Estimated by a model fitted to DFT

Within ML-r2SCAN+rVV10, a Hf$_2$Si (001)/MnPt (001) junction is found to have a work of separation of 4.29 J/m².

a V$_3$Si (110)/RuTe$_2$ (100) junction was studied in ML-r2SCAN+rVV10 (remark: this method failed a lab check: work of separation), where its work of separation equals 3.07 J/m².

Within ML-r2SCAN+rVV10, Pm-3m BaMoO3(111) on Fd-3m LaPt2(111) is found to have a work of separation of 4.15 J/m².

the AgMg (110)/B-terminated ZrB$_2$ (0001) interface was studied in ML-r2SCAN+rVV10 (remark: this method has passed no lab check, and failed one on pairs that react), where its work of separation equals 3.25 J/m².